# Approximate values from a learned model for known or invented materials

Crystal, Space group, Method, Interband imaginary permittivity ε″ at 0.5 eV
CoPd₂Cu, "P4/mmm, no. 123", ML-r2SCAN, 51
Pd₄AgAu₄, "I4/mmm, no. 139", ML-r2SCAN, 36.7
La2Y2Ti3, R-3m, ML-r2SCAN, 77
La₂GaIn₄Sn₃, "P4̄m2, no. 115", ML-r2SCAN, 89